ML estimates for materials that may not exist (not calculations)

Calculations on cadmium phosphide (Cd5P8) (No. 12) with ML-DFT (r2SCAN) yield a single-crystal elastic constant C11 of 108 GPa.